Estimated by a model fitted to DFT

ML-HSE06 run on diamond cubic Si in Fd-3m, interstitial Cu next to interstitial Ni (remark: shallow levels aren't counted) finished: transition level above valence band (+1/0) = 0.97 eV
ML-estimated HSE06 run on wurtzite AlN, Ga_Al-Nb_Al complex (remark: shallow levels aren't counted) finished: -1/-2 level relative to the VBM = 5.56 eV
ML-estimated HSE06 run on zinc-blende InP in F-43m, complex of hafnium in place of one indium atom and interstitial chromium finished: binding energy (positive if they attract) (Hf_In(+1) + Cr_i(+1) → Hf_In–Cr_i(+2)) = -0.19 eV
estimated r2SCAN run on TiC, As on the C site paired with a C vacancy, rock-salt finished: migration barrier = 4.36 eV
surrogate HSE run on diamond-cubic Ge in Fd-3m, interstitial H next to interstitial vanadium (V, which isn't a vacancy) (remark: shallow levels aren't counted) finished: (+/0) defect level below the bottom of the conduction band = 0.32 eV
surrogate HSE06 run on bulk 2H-MoS2, nearest-neighbor pair of a V_Mo vacancy and a Sb atom occupying a Mo site finished: energy lowering upon pairing, Sb_Mo(-1) + v_Mo(-2) → Sb_Mo–v_Mo(-3) = -0.37 eV
surrogate HSE06 run on ZrO2 in P21/c, diffusing Al interstitials with charge +3, monoclinic finished: kinetic barrier to long-range diffusion = 2.19 eV
estimated HSE06 run on WS2, 0 state of the Zr interstitial, bulk 2H finished: migration barrier = 1.41 eV
estimated HSE06 run on monoclinic HfO2, Si substituting for Hf and P occupying one Hf site side by side (remark: shallow levels aren't counted) finished: -1/-2 thermodynamic level (from VBM) = 5 eV
ML-estimated HSE06 run on zinc-blende GaAs in F-43m, carbon substituting for gallium next to an extra, interstitial manganese atom finished: pair binding energy for a Fermi level at the valence band's top = -0.1 eV
estimated HSE06 run on InGaZnO4 in P2/m, one Na atom in an interstitial position directly beside the F interstitial, an ordered alloy finished: fixed-charge binding energy for F_i(0) + Na_i(+1) → F_i–Na_i(+1) = 0.37 eV
ML-estimated HSE06 run on wurtzite ZnO, S on O's site next to interstitial N (remark: shallow levels aren't counted) finished: location of ε(+4/+2) above the valence band edge = 0.2 eV
surrogate r2SCAN run on Al2O3 in R-3c, Ni migration by the interstitial mechanism, corundum, charge +3 finished: kinetic barrier to long-range diffusion = 3.31 eV
ML-HSE06 run on α-quartz SiO2, N_O substitution next to Y replacing a Si atom finished: binding energy (Fermi level at the valence band's top) = 3.13 eV
surrogate HSE06 run on MgO in Fm-3m, C_O substitutional defect with substitutional Hf on the Mg site as its nearest neighbour finished: complex binding energy with E_F at mid-gap = 1.7 eV
surrogate HSE06 run on GaN, Cr on interstitial sites carrying total charge 0, wurtzite finished: rate-limiting migration barrier = 1.72 eV
ML-predicted HSE06 run on diamond, H on C's site next to Sn on C's site (remark: shallow levels aren't counted) finished: 0/-1 thermodynamic level (from VBM) = 0.83 eV
surrogate HSE06 run on Hf0.5Zr0.5O2 in hafnia's polar orthorhombic form, with Hf and Zr in alternate (001) planes, one La atom in place of a host Hf atom next to the Br-on-O substitution (remark: shallow levels aren't counted) finished: ε(+4/+2) referenced to the valence band edge = 0.57 eV
ML-HSE06 run on orthorhombic Si2N2O, F at a site normally held by O and an extra Be atom between lattice sites side by side finished: binding energy for all-neutral constituents = 2.16 eV
ML-r2SCAN run on Pt in Fm-3m, vacancy-mediated calcium diffusion, fcc, on Pt's site, paired with a vacancy of Pt finished: migration energy = 1.68 eV
ML-estimated HSE06 run on SiGe, ordered as zinc blende (the real alloy is random), single Mn interstitial and a vacant Ge site side by side finished: binding energy of the pair in charge state -1 = 2.97 eV
ML-predicted r2SCAN run on ZnTe in F-43m, mobile interstitial Be [0], zinc-blende finished: migration barrier = 0.62 eV
estimated HSE06 run on TiO2 in P42/mnm, Mn interstitial in the +1 charge state, rutile finished: migration barrier = 1.06 eV
ML-predicted HSE06 run on bixbyite In2O3, nearest-neighbour configuration of a single O atom replacing In and an interstitial Mn atom finished: complex binding energy for total charge +1 = 2.83 eV
ML-predicted HSE06 run on BN in F-43m, Br(N) diffusing via V(N) in the +3 charge state, zinc-blende finished: long-range migration barrier = 6.89 eV
surrogate HSE06 run on β-Ga2O3, complex of the O interstitial and Li at an interstitial site at nearest-neighbour separation finished: neutral binding energy = 1.56 eV
ML-predicted HSE06 run on bixbyite Sc2O3, nearest-neighbour pair of substitutional Zr on the Sc site and Cu at an interstitial site finished: binding energy of the pair in charge state -2 = 0.39 eV
estimated r2SCAN run on AlAs in F-43m, Be_i with charge 0, zinc-blende finished: migration barrier = 0.62 eV
surrogate HSE06 run on SnO in P4/nmm, S_O bound to a nearest-neighbour O vacancy, q = +2, tetragonal finished: long-range migration barrier = 1.42 eV
estimated HSE06 run on 3C-SiC, diffusing Cr interstitials in the +3 charge state finished: migration energy = 3.23 eV
ML-HSE06 run on hexagonal La2O3, In_La-Y_La complex finished: binding energy of the complex formed via In_La(0) + Y_La(+1) → In_La–Y_La(+1) = 0.25 eV
ML-predicted HSE06 run on cubic Y2O3 in Ia-3, substitutional Ca on the Y site directly beside Be occupying one Y site finished: energy released by the reaction Be_Y(-1) + Ca_Y(-1) → Be_Y–Ca_Y(-2) = -0.08 eV